Predictions of a model fitted to DFT (not simulated directly):

formula, symmetry, system, theory, remark, result
"interface of gallium antimonide with In0.5625Al0.4375As0.125P0.875, coherently strained to (001)-oriented InAs0.375P0.625", -, -, ML-HSE06 with spin–orbit coupling, this method failed a lab check, band offset VBM(GaSb) − VBM(In0.5625Al0.4375As0.125P0.875) 1.17 eV
Ba2SbAsP2Rh4, "I4mm, No. 107", -, ML-r2SCAN, -, shear modulus G 40.0 GPa
NaTaO3/LaAl0.25Sc0.75O3 on Sr0.5Pb0.5HfO3(001), -, -, an ML model of a dielectric-dependent hybrid with spin–orbit coupling, this method failed a lab check, band offset CBM(LaAl0.25Sc0.75O3) − CBM(NaTaO3) 2.22 eV
Ga4CO4, "Cmc2_1, No. 36", vacancy on the O sublattice (VO), ML-HSE06, further charges may be stable, (+/0) level relative to the valence band maximum 1.77 eV
"SiO2/HfO2 (amorphous, oxide dipole layer with Sc/Hg = 75/25)", -, -, ML-r2SCAN, a learned potential made the glass; this method failed a lab check; the HfO2 is largely crystalline, threshold voltage shift ΔVth -0.488 V
Mo in Al at 400 K, -, -, ML-r2SCAN, -, GB segregation free energy -0.36 eV
C8H9Cl2NO4, P-1, O vacancy, ML-r2SCAN with HSE06 band edges, further charges may be stable, (+/0) level relative to the valence band maximum 0.39 eV
Pt13Zn3 (102), "I4/mmm, No. 139", -, ML-r2SCAN, -, E_vac − EF 5.27 eV
Ba2SrGe2O7 (116), "I4/mmm, No. 139", -, ML-r2SCAN, -, surface energy σ 0.83 J/m2
Pnma CaZrO3(001) on Pnma YScO3(001), -, -, ML-r2SCAN+rVV10 with HSE06 band edges, -, band offset VBM(CaZrO3) − VBM(YScO3) -0.58 eV
Ga4CuCSO4, "P1, No. 1", -, ML-r2SCAN, -, ε(0) 10.8
Y12InAl7 (101), "I4/mcm, No. 140", -, ML-r2SCAN, -, E_vac − EF 3.35 eV
Bi2Mg3O6, "C2/m, No. 12", -, ML-r2SCAN, -, E_form -2.13 eV per atom
ZnAl2GeSe6, "P2, No. 3", F atom occupying a Se lattice site (FSe), ML-r2SCAN with HSE06 band edges, further charges may be stable, (0/-) level relative to the valence band maximum 1.23 eV
BaCa4O5, "R-3m, No. 166", -, ML-HSE06, -, estimated band gap 4.11 eV
NpOCl4 (301), "I4/m, No. 87", from the bulk band edges, ML-r2SCAN, -, ionization potential 7.84 eV
C14H15NO, "Pc, No. 7", "one hydrogen and one carbon atom with their lattice sites swapped, charge: 0", ML-r2SCAN, -, energy cost of swapping two nearby atoms 0.52 eV
GePdAu (112), "I4mm, No. 107", -, ML-r2SCAN, -, surface energy σ 0.69 J/m2
"melt-quenched amorphous SiO2–Li2O–ZrO2–SrO (54.7 mol% SiO2, 11.7 mol% Li2O, 19 mol% ZrO2, 14.5 mol% SrO)", -, -, ML-r2SCAN, a learned potential made the glass, DC dielectric constant 8.6
K7BaY2B15O30, "R32, No. 155", -, ML-r2SCAN, -, orientation-averaged linear expansion coefficient α(300 K) 8.7 ×10⁻⁶ K⁻¹
SeO2 (104), "P4_12_12, No. 92", -, ML-r2SCAN+rVV10, -, ionization potential 7.10 eV
B2OS2, "Pmn2_1, No. 31", "Be atom occupying a B lattice site (BeB), under the most favorable growth conditions for the defect", ML-r2SCAN+rVV10 with HSE06 band edges, further charges may be stable, E_form (EF at midgap) -0.03 eV
Ti2Ni3Pt4 (401), "C2/m, No. 12", -, an ML model of the study of adsorption in HSE06+D4 (starting from r2SCAN+rVV10's structures), -, E_ads(S) from HSE06+D4 -2.48 eV
amorphous Si66Zr25Ge9 oxide, -, -, ML-r2SCAN with HSE06's shift, a learned potential made the glass; this method failed a lab check, estimated Tauc band gap 5.95 eV